Machine-learning estimates, not calculations

Formula	Symmetry	System	Theory	Remark	Result
sphalerite ZnSe	-	first-neighbour pair formed by one F atom in an interstitial position and Se at a site normally held by Zn	ML-estimated HSE06	shallow levels aren't counted	thermodynamic charge transition level (+1/0) from the valence band 0.12 eV
zinc-blende BAs	-	Ru interstitial, q = +2	estimated HSE06	-	migration barrier 2.58 eV
tetragonal SrTiO3	I4/mcm	Na on Sr's site next to W on Sr's site	ML-predicted HSE06	shallow levels aren't counted	0/-1 thermodynamic level below the CBM 0.02 eV
2H-MoS2	-	Ti-on-Mo substitution with the Ni interstitial as its nearest neighbour	ML-predicted HSE06	shallow levels aren't counted	ε(0/-1) measured down from the conduction band edge 1.1 eV
monoclinic HfO2	-	nearest-neighbor pair of an extra, interstitial Cr atom and substitutional F on the O sublattice	ML-HSE06	-	binding energy of the complex formed via F_O(+1) + Cr_i(+3) → F_O–Cr_i(+4) -0.64 eV
SiGe, ordered as zinc blende (the real alloy is random)	-	substitutional In on the Ge site immediately neighbouring the F-on-Si substitution	ML-predicted HSE06	-	binding energy (positive if they attract) (F_Si(0) + In_Ge(-1) → F_Si–In_Ge(-1)) 1.12 eV
cubic BN	-	substitutional P on the N site directly beside the Be interstitial	estimated HSE06	-	binding energy (attraction positive) for P_N(0) + Be_i(0) → P_N–Be_i(0) 0.54 eV
orthorhombic Si2N2O	-	Cl on O's site next to a vacancy of Si	ML-HSE06	shallow levels aren't counted	ε(-1/-2) − E_V 3.42 eV
diamond cubic Si	-	nearest-neighbor pair of interstitial nitrogen and substitutional silver on the silicon sublattice	ML-predicted HSE06	-	binding energy (positive if they attract) (Ag_Si(-1) + N_i(0) → Ag_Si–N_i(-1)) 1.47 eV
InGaZnO4	P2/m	nearest-neighbour configuration of Mn at an interstitial site and Sr on the Ga sublattice, an ordered alloy	ML-HSE06	-	pair binding energy at total charge 0 0.57 eV
wurtzite GaN	-	Be_i interstitial beside Ga substituting for N	ML-estimated HSE06	-	binding energy (attraction positive) for Ga_N(+2) + Be_i(+2) → Ga_N–Be_i(+4) -1.16 eV
4H-SiC	P63mc	Ag on C's site next to vanadium (V, which isn't a vacancy) on Si's site	estimated DFT-HSE06	-	binding energy E_b (positive if bound) for neutral pair from neutral constituents 1.9 eV
monoclinic ZrO2	P21/c	Y occupying one Zr site and the Mo-on-Zr substitution side by side	surrogate HSE06	-	binding energy with the Fermi level at the conduction band's bottom -0.13 eV
HfZrO4	Pc	Sc-on-Hf substitution with the V_Hf defect as its nearest neighbour, an ordered alloy	ML-HSE06	shallow levels aren't counted	-1/-2 thermodynamic level (from VBM) 1.83 eV
θ-Al2O3	C2/m	P_O-Sr_Al pair	surrogate HSE06	shallow levels aren't counted	CBM-referenced depth of ε(0/-1) 3.17 eV
rock-salt MgO	-	one Ti atom in place of a host Mg atom immediately neighbouring Sn at a site normally held by Mg	estimated HSE06	-	association energy for Sn_Mg(-1) + Ti_Mg(0) → Sn_Mg–Ti_Mg(-1) 0.45 eV